Estimates for ideal, clean interfaces

Task: estimate the ML-estimated r2SCAN+rVV10 result for Fd-3m ZrW2(100) on Fm-3m ZrC(100).
Answer: work of interfacial separation 3.25 J/m2

Task: estimate the ML-estimated r2SCAN+rVV10 result for P213 RuSi(100) on Pa-3 MgSe2(100).
Answer: work of interfacial separation 1.54 J/m2

Q: What does ML-estimated r2SCAN+rVV10 give for a NaCl-type InTe(100)/NaCl-type NdN(100) stack (remark: this method failed a lab check: work of separation)?
A: The work of interfacial separation is 0.92 J/m2.

Task: estimate the ML-estimated r2SCAN+rVV10 result for a trigonal MgBe<sub>2</sub>N<sub>2</sub>(0001)/orthorhombic BaCO<sub>3</sub>(100) stack.
Answer: work of interfacial separation 0.66 J/m2

Task: estimate the ML-estimated r2SCAN+rVV10 result for a hexagonal BaAg<sub>5</sub>(10-10)/hexagonal Li<sub>3</sub>P(0001) stack (remark: this method failed a lab check: work of separation).
Answer: work of interfacial separation 0.9 J/m2

Q: What does ML-estimated r2SCAN+rVV10 give for a CsCl-type TiRe(100)/tetragonal LaOBr(001) stack (remark: this method failed a lab check: work of separation)?
A: The work of interfacial separation is 0.55 J/m2.

Task: estimate the ML-estimated r2SCAN+rVV10 result for a tetragonal ThOS(001)/hexagonal MoSe<sub>2</sub>(0001) stack.
Answer: work of interfacial separation 0.28 J/m2

Task: estimate the ML-estimated r2SCAN+rVV10 result for a trigonal Ti<sub>3</sub>O(0001)/TaN(11-20) [P-6m2] stack.
Answer: work of interfacial separation 5 J/m2

Task: estimate the ML-estimated r2SCAN+rVV10 result for a B1 MgO(100)/hexagonal NaO(10-10) stack.
Answer: work of interfacial separation 1.02 J/m2

Task: estimate the ML-estimated r2SCAN+rVV10 result for a film of Na(110) on Ta<sub>2</sub>C(01−12) (anti-CdI2 structure) (remark: this method has passed no lab check, and failed one on pairs that react).
Answer: work of separation (WoS) 1.36 J/m2

Q: What does ML-estimated r2SCAN+rVV10 give for a tetragonal TiAlN<sub>2</sub>(001) [rock salt (100)]/orthorhombic KAs(001) stack (remark: this method failed a lab check: work of separation)?
A: The work of interfacial separation is 0.36 J/m2.

Q: What does ML-estimated r2SCAN+rVV10 give for a cubic TiN(100)/face-centered cubic Ac(100) stack?
A: The work of interfacial separation is 1.45 J/m2.